Estimated by a model fitted to DFT

Task: estimate the ML-predicted HSE06 hybrid DFT result for Ag on Ga's site next to interstitial H in InGaZnO4 [P2/m] (an ordered alloy).
Answer: complex binding energy (> 0 is attractive) for Fermi energy at mid-gap 1.31 eV

Task: estimate the ML-predicted HSE06 hybrid DFT result for the (Cr_i + Te_Si) complex in Si.
Answer: complex binding energy (> 0 is attractive) for (Te_Si–Cr_i)[+] from Te_Si[0] + Cr_i[+] 0.71 eV

Q: What does ML-estimated HSE06 hybrid DFT give for the (C_i + Ba_Si) complex in sinoite (Si2N2O)?
A: The complex binding energy (> 0 is attractive) for (Ba_Si–C_i)[2+] from Ba_Si[0] + C_i[2+] is 1.98 eV.

Task: estimate the ML-estimated HSE06 hybrid DFT result for the (Lu_Hf + Lu_Hf) complex in o-HfO2 [Pca21, #29].
Answer: complex binding energy (> 0 is attractive) for (Lu_Hf–Lu_Hf)[0] from Lu_Hf[0] + Lu_Hf[0] 0.73 eV

Q: What does surrogate HSE06 hybrid DFT give for the (S_O + Cd_Ge) complex in rutile GeO2 [P42/mnm, #136]?
A: The complex binding energy (> 0 is attractive) for (Cd_Ge–S_O)[0] from Cd_Ge[0] + S_O[0] is 2.08 eV.

Task: estimate the estimated HSE06 hybrid DFT result for the complex formed by a vanadium interstitial and hafnium at a substitutional site in diamond (C).
Answer: complex binding energy (> 0 is attractive) for neutral defects 1.61 eV

Task: estimate the surrogate HSE06 hybrid DFT result for the (V_Mo + Te_S) complex in molybdenite (MoS2) [P63/mmc, #194].
Answer: complex binding energy (> 0 is attractive) for (Te_S–V_Mo)[2−] from Te_S[0] + V_Mo[2−] 1.18 eV

Task: estimate the surrogate HSE06 hybrid DFT result for the (Ta_In + Mg_In) complex in InP.
Answer: complex binding energy (> 0 is attractive) for neutral defects 1.51 eV

Task: estimate the estimated HSE06 hybrid DFT result for interstitial Cr next to interstitial Fe in wurtzite AlN [P63mc].
Answer: complex binding energy (> 0 is attractive) for (Cr_i–Fe_i)[4+] from Cr_i[2+] + Fe_i[2+] -1.4 eV

Q: What does estimated HSE06 hybrid DFT give for the (Cu_i + Ga_Sb) complex in GaSb?
A: The complex binding energy (> 0 is attractive) for (Ga_Sb–Cu_i)[−] from Ga_Sb[2−] + Cu_i[+] is 0.79 eV.

Task: estimate the estimated HSE06 hybrid DFT result for Na on Si's site next to interstitial Be in 4H-SiC [P63mc].
Answer: complex binding energy (> 0 is attractive) for (Na_Si–Be_i)[−] from Na_Si[3−] + Be_i[2+] 4.25 eV

Task: estimate the surrogate HSE06 hybrid DFT result for the (Zn_Ga + Mo_Ga) complex in monoclinic Ga2O3.
Answer: complex binding energy (> 0 is attractive) for Fermi energy at mid-gap 0.9 eV

Task: estimate the ML-estimated HSE06 hybrid DFT result for Al on In's site next to Ba on In's site in bixbyite In2O3 [Ia-3].
Answer: complex binding energy (> 0 is attractive) for (Al_In–Ba_In)[−] from Al_In[0] + Ba_In[−] 0.33 eV

Task: estimate the ML-predicted HSE06 hybrid DFT result for interstitial Be next to interstitial F in wurtzite GaN [P63mc].
Answer: complex binding energy (> 0 is attractive) for Fermi energy at the valence band edge 0.16 eV

Task: estimate the ML-predicted HSE06 hybrid DFT result for Fe on Sr's site next to Sc on Ti's site in tetragonal SrTiO3 [I4/mcm].
Answer: complex binding energy (> 0 is attractive) for neutral defects 1.32 eV

Task: estimate the ML-predicted HSE06 hybrid DFT result for the (Hf_Al + B_Al) complex in rhombohedral LaAlO3.
Answer: complex binding energy (> 0 is attractive) for neutral defects 0.23 eV

Task: estimate the ML-estimated HSE06 hybrid DFT result for the (Ta_Zr + Ga_Hf) complex in ordered Hf0.5Zr0.5O2 [Pc, #7] (ordered alloy phase).
Answer: complex binding energy (> 0 is attractive) for neutral defects 4.2 eV

Task: estimate the ML-estimated HSE06 hybrid DFT result for the (Zr_Ti + Mo_Ti) complex in anatase TiO2 [I41/amd, #141].
Answer: complex binding energy (> 0 is attractive) for Fermi level at the host's own trapped hole's level -0.01 eV

Q: What does estimated HSE06 hybrid DFT give for Sr on Cu's site next to a vacancy of O in Cu2O [Pn-3m]?
A: The complex binding energy (> 0 is attractive) for (Sr_Cu–V_O)[+] from Sr_Cu[+] + V_O[0] is 0.3 eV.

Q: What does surrogate HSE06 hybrid DFT give for the (S_As + B_Ga) complex in GaAs?
A: The complex binding energy (> 0 is attractive) for (B_Ga–S_As)[+] from B_Ga[0] + S_As[+] is -0.27 eV.

Q: What does surrogate HSE06 hybrid DFT give for the (N_O + Ga_Al) complex in theta-Al2O3?
A: The complex binding energy (> 0 is attractive) for (Ga_Al–N_O)[+] from Ga_Al[0] + N_O[+] is 0.02 eV.

Q: What does ML-HSE06 hybrid DFT give for the (In_Zr + Ba_Zr) complex in monoclinic ZrO2 [P21/c, #14]?
A: The complex binding energy (> 0 is attractive) for (Ba_Zr–In_Zr)[0] from Ba_Zr[+] + In_Zr[−] is 0.96 eV.

Q: What does ML-predicted HSE06 hybrid DFT give for C on Si's site next to Sc on Si's site in beta-Si3N4 [P63/m]?
A: The complex binding energy (> 0 is attractive) for Fermi energy at mid-gap is 0.57 eV.

Task: estimate the ML-predicted HSE06 hybrid DFT result for Al on Sc's site next to Ti on Sc's site in cubic Sc2O3 [Ia-3].
Answer: complex binding energy (> 0 is attractive) for (Al_Sc–Ti_Sc)[2+] from Al_Sc[+] + Ti_Sc[+] -0.07 eV

Task: estimate the ML-estimated HSE06 hybrid DFT result for the (Lu_B + Ga_B) complex in h-BN.
Answer: complex binding energy (> 0 is attractive) for (Ga_B–Lu_B)[2+] from Ga_B[0] + Lu_B[2+] 0.69 eV

Task: estimate the ML-HSE06 hybrid DFT result for Al on Ga's site next to Na on In's site in CuAu-I ordered InGaAs2 [P-4m2] (an ordered alloy).
Answer: complex binding energy (> 0 is attractive) for (Al_Ga–Na_In)[−] from Al_Ga[0] + Na_In[−] 0.01 eV

Q: What does ML-predicted HSE06 hybrid DFT give for the (Cl_S + Al_W) complex in 2H-WS2?
A: The complex binding energy (> 0 is attractive) for (Al_W–Cl_S)[2−] from Al_W[3−] + Cl_S[+] is 2.03 eV.

Q: What does ML-predicted HSE06 hybrid DFT give for the (N_O + Ag_Si) complex in α-quartz SiO2?
A: The complex binding energy (> 0 is attractive) for (Ag_Si–N_O)[3−] from Ag_Si[2−] + N_O[−] is -0.41 eV.

Q: What does ML-predicted HSE06 hybrid DFT give for C on Hf's site next to Ti on Hf's site in HfSiO4 [I41/amd]?
A: The complex binding energy (> 0 is attractive) for (C_Hf–Ti_Hf)[2+] from C_Hf[2+] + Ti_Hf[0] is 0.27 eV.

Q: What does surrogate HSE06 hybrid DFT give for the (Na_i + Al_Ge) complex in Ge?
A: The complex binding energy (> 0 is attractive) for Fermi energy at mid-gap is 0.38 eV.

Task: estimate the ML-predicted HSE06 hybrid DFT result for the (P_Se + Cl_Se) complex in ZnSe.
Answer: complex binding energy (> 0 is attractive) for Fermi energy at the valence band edge -0.03 eV

Q: What does ML-estimated HSE06 hybrid DFT give for the (Cl_i + Na_Zn) complex in ZnO?
A: The complex binding energy (> 0 is attractive) for (Na_Zn–Cl_i)[0] from Na_Zn[−] + Cl_i[+] is 0.92 eV.